| Crystal | Theory | Remark | Adhesion work (no more than twice the surface energy of the metal) [J/m²] |
|---|---|---|---|
| Sc(0001)–SiO2(110) (rutile structure) interface | ML-r2SCAN+rVV10 | this method failed a lab check | 2.38 |
| Be(0001) on Pd-ended PdCoO2(0001) (delafossite structure) | ML-r2SCAN+rVV10 | this method failed a lab check | 4.03 |
| AgMg(110) on YTaO4(010) (M′-fergusonite structure) | ML-r2SCAN+rVV10 | this method failed a lab check | 0.71 |
| Nb(110)–CaWO4(001) (scheelite type) interface | ML-r2SCAN+rVV10 | this method failed a lab check | 1.62 |